| Crystal | Space group | Theory | Result |
|---|---|---|---|
| strontium aluminum nitride (Sr₆AlN₂) | C2/m | ML-r²SCAN+rVV10 | ΔEf -0.49 eV atom⁻¹ |
| zinc bismuth fluoride (ZnBiF₆) | P2₁ | ML-r²SCAN and HSE06 | static εr 8.8 |